Machine-learning estimates for possibly hypothetical materials (not calculations).

Sr5In4Te4S7 (No. 65) by ML-DFT (r2SCAN) => electronic part of the relative permittivity at the r²SCAN level 5.89
Ge7TeO20 (No. 6) by ML-hybrid DFT (HSE06) => electronic dielectric constant 3.42
SrGeP2 (No. 92) by ML-hybrid DFT (HSE06) => electronic dielectric constant 8.4
C5H8N10 (No. 4) by ML-DFT (r2SCAN) => electronic part of the relative permittivity at the r²SCAN level 2.65
Cs2Pt3SnTe6 (No. 166) by ML-DFT (r2SCAN) => electronic part of the relative permittivity at the r²SCAN level 10.5
Ni2CrSnO6 (No. 87) by ML-r2SCAN+U and HSE06 => electronic dielectric constant 5.57
K5Na3Ba4Mg4H24 (No. 160) by ML-DFT (r2SCAN) => electronic part of the relative permittivity at the r²SCAN level 3.44
Cs3Tl2CoBiF12 (P1) by ML-hybrid DFT (HSE06) => electronic dielectric constant 2.56
Sr3LaScS6 (No. 167) by ML-r2SCAN and r2SCAN+rVV10 => electronic dielectric constant 5.37
K3LiLaRuF10 (No. 173) by ML-DFT (r2SCAN) => electronic dielectric constant 2.39
Mo3O2S4 (P21/m) by ML-r2SCAN and r2SCAN+rVV10 => electronic dielectric constant 9.9
Rb5SnP3 (No. 62) by ML-r2SCAN and r2SCAN+rVV10 => electronic dielectric constant 5.51
LiCaBe2(BO3)2F (No. 9) by ML-DFT (r2SCAN) => electronic part of the relative permittivity at the r²SCAN level 2.62
Y2ZrAg12S11 (P21/c) by ML-DFT (r2SCAN) => electronic part of the relative permittivity at the r²SCAN level 8.3
Ga5AgTe6S2 (No. 216) by ML-DFT (r2SCAN) => electronic part of the relative permittivity at the r²SCAN level 9.0
Pb7V5O18 (No. 1) by ML-HSE06, on the structure from r2SCAN+U+rVV10 => electronic dielectric constant 5.35
In2P2S6 (No. 7) by ML-DFT (r2SCAN) => electronic dielectric constant 6.62
Ruddlesden–Popper Sr3Sn2O7 (No. 36) by ML-HSE06, on the structure from r2SCANh => HSE06 electronic dielectric constant 3.56
GdVFe2Cu2O8 (No. 6) by ML-hybrid DFT (HSE06) => electronic dielectric constant 5.88
NaBiS2 (No. 212) by ML-HSEsol => electronic dielectric constant 8.4
K3Cd2ZnF9 (No. 164) by ML-DFT (r2SCAN) => electronic dielectric constant 2.27
Sr3LaInS6 (R-3c) by ML-hybrid DFT (HSE06) => electronic dielectric constant 5.22
BaSn2VF8 (P-1) by ML-hybrid DFT (HSE06) => electronic dielectric constant 2.90
YbSn2Br6 (Pbcn) by ML-r2SCAN and r2SCAN+rVV10 => electronic dielectric constant 4.86